ML estimates for materials that may not exist:

When C₆H₁₈Br₆O₂Pb (No. 14) is calculated with ML-r²SCAN+rVV10, the predicted band gap with spin-orbit coupling is 2.27 eV.